A fitted model's guesses for known or invented materials:

Compound; Space group; Case; Method; Lattice thermal conductivity κl in the absence of isotopic disorder [W/(m·K)]
GdLu2H3O3; I-4m2, no. 119; for T = 300 K; ML-r2SCAN; 17